Surrogate-model predictions

We ran ML-r2SCAN+rVV10 on B2 TbZn(111) on top of γ-Li3PO4(100) (remark: this method failed a lab check: work of separation) and found that its work of separation (WoS) is 0.91 J m-2. We ran ML-r2SCAN+rVV10 on cubic NiMnSb(100) on top of hexagonal Si3N4(10-10) (remark: this method failed a lab check: work of separation) and found that its work of separation (WoS) is 2.34 J m-2. When P63/mmc PdTe(10-11) on P21/c ZrO2(110) is calculated with ML-r2SCAN+rVV10 (remark: this method failed a lab check: work of separation), the work of separation (WoS) is 0.67 J m-2. When hexagonal Ta2GaC(0001) on top of hexagonal Zr5Al3C(10-10) is calculated with ML-r2SCAN+rVV10, the work of separation (WoS) is 4.32 J m-2. We ran ML-r2SCAN+rVV10 on tetragonal MoB(001) on top of CuAu-I-type MnPt(001) and found that its work of separation (WoS) is 4.32 J m-2. We ran ML-r2SCAN+rVV10 on cubic LaNi2(100) on top of tetragonal CaMoO4(001) (remark: this method failed a lab check: work of separation) and found that its work of separation (WoS) is 1.61 J m-2. When tetragonal NbRu(111) on top of hexagonal NbB2(10-11) is calculated with ML-r2SCAN+rVV10, the work of separation (WoS) is 4.24 J m-2. When tetragonal Sr4P2O(001) on top of orthorhombic ZnSiN2(100) is calculated with ML-r2SCAN+rVV10, the work of separation (WoS) is 1.96 J m-2.